Estimates for ideal, clean interfaces

## hexagonal Ti2AlC (0001) on top of orthorhombic Si2N2O (110)
estimated r²SCAN+rVV10 results
remark: this method failed a lab check: work of separation
work of separation: 3.18 J/m²

## film of Mg (0001) on KMgF3 (110)
estimated r²SCAN+rVV10 results
remark: this method failed a lab check: a work of adhesion's change between two substrates
work of separation: 0.53 J/m²